These calculated values have been blurred a little, so none is exact

{"formula": "diamond cubic Si", "sg": "Fd-3m", "case": "B_Si-P_Si complex", "xc": "approximate HSE06", "binding energy for B_Si(-1) + P_Si(+1) → B_Si–P_Si(0) [eV]": 0.34}
{"formula": "HfO2", "sg": "Pca21", "case": "O monovacancy next to the Mg-on-Hf substitution", "xc": "approximate HSE06", "binding energy evaluated at mid-gap [eV]": 1.63}
{"formula": "c-In2O3", "case": "nearest-neighbor pair of substitutional nitrogen on the oxygen sublattice and germanium on the indium site", "xc": "approximate HSE06", "binding energy (positive if they attract) (Ge_In(+1) + N_O(+2) → Ge_In–N_O(+3)) [eV]": 0.07}
{"formula": "wurtzite GaN", "case": "1NN complex of a single N vacancy with Mn at a site normally held by Ga", "xc": "approximate HSE06", "binding energy (positive if they attract) (Mn_Ga(0) + v_N(+1) → Mn_Ga–v_N(+1)) [eV]": 0.78}
{"formula": "wurtzite AlN", "case": "first-neighbour pair formed by Zr at a site normally held by Al and Zr substituting for Al", "xc": "approximate HSE06", "complex binding energy, Zr_Al(-1) + Zr_Al(-1) → Zr_Al–Zr_Al(-2) [eV]": 1.77}
{"formula": "3C-SiC", "case": "C vacancy paired with a vacancy on the C sublattice at nearest-neighbour distance", "xc": "approximate HSE06", "pair binding energy (v_C(+1) + v_C(+1) → v_C–v_C(+2)) [eV]": 1.5}
{"formula": "alpha-Al2O3", "sg": "R-3c", "case": "first-neighbour pair formed by Ca at a site normally held by Al and substitutional Zn on the Al site", "xc": "approximate HSE06", "fixed-charge binding energy (q = -1) [eV]": -0.15}
{"formula": "diamond-cubic Ge", "sg": "Fd-3m", "case": "one Al atom in place of a host Ge atom and S substituting for Ge side by side", "xc": "approximate HSE06", "pair binding energy for a Fermi level at mid-gap [eV]": 1.05}